# Approximate values from a learned model

| Compound | Theory | Interfacial energy [J m⁻²] |
|---|---|---|
| interface between Ni₂In₃ and Si (111), with segregated In | ML-r2SCAN | 0.7 |